Estimates, from a fitted model

ML-estimated band gap [electron-volts]:
Cs2SnI5.33Br0.67: 1.26
Li2EuDyS4: 2.07
Cs1.8Rb0.2OsBr6: 1.51
Cu2Fe2Ti4S13: 0.32
Ni3Ta7O19 (No. 176): 3.52
LiMnS2 (No. 156): 1.37
FeInS3: 1.19
GaSb0.97As0.03: 0.66
Zn0.9Fe0.1S: 3.02
InRbSiS4: 3.42
Ag2GeO3: 1.96
CsTb2Ag3Te4.95O0.05: 1.27
PdRuBiO5: 0.72
GaSe0.3Te0.7: 1.59
AgAl0.05Ga0.95S2: 2.72
Sb0.2Bi4.8IO7: 2.65
ZnOP0.042N0.018 (P63mc): 3.29
Cs2RbYI6 (No. 14): 3.80
KBiOS: 1.70
Cs1.96K0.04SO4: 7.07
Pb3V1.6P0.4O8 (No. 198): 3.01
MgGa4As4S: 1.70
SrMnSe1.8S0.2O6: 3.91
SiIr2Pb3Se8: 0.86
Sr6HgH9I4Br: 3.09
MoV3Ho6Cl3O18: 2.90
FeGa2.9Al0.1 (No. 136): 0.41
SnAg2Tl2Te4 (No. 72): 0.65
Fe3Cs3S4Cl4 (No. 225): 1.63
BaGaGe0.05Sn0.95H: 0.50
Bi1.75Sb0.25Te3: 0.16
SnCd2Se4: 1.51